According to ML-DFT (r2SCAN), gallium nitride (10-10) covered by PtGa2 has an interface energy of 1.44 J/m².
According to ML-r2SCAN+rVV10, Sr6TeSe3S2 (space group C2/m) has an electron effective mass of 0.40 electron masses.